Machine-learning estimates, not calculations

1. I-42m V3S(100) on I41/amd WB(001): estimated r2SCAN+rVV10 work of separation 3.8 J/m²